Surrogate-model predictions

Task: estimate the ML-HSE06 result for the 1NN complex of Ga at a site normally held by Si with the Li-on-Si substitution in alpha-quartz SiO2 (P3221) (remark: shallow levels aren't counted).
Answer: -1/-2 thermodynamic level (from VBM) 3.36 eV

Q: What does ML-predicted HSE06 give for a potassium interstitial beside niobium in place of one silicon atom in beta-Si3N4 (P63/m)?
A: The binding energy with the Fermi level at the valence band's top is -0.26 eV.

Q: What does estimated HSE06 give for the Sn-on-Sr substitution immediately neighbouring Si at a site normally held by Ti in tetragonal SrTiO3 (I4/mcm) (remark: shallow levels aren't counted)?
A: The (+2/0) level measured from the valence band maximum is 2.66 eV.

Task: estimate the ML-predicted HSE06 result for N on Se's site next to Sn on Zn's site in cubic ZnSe (remark: shallow levels aren't counted).
Answer: energy of the +1/-1 transition above the valence band top 1.98 eV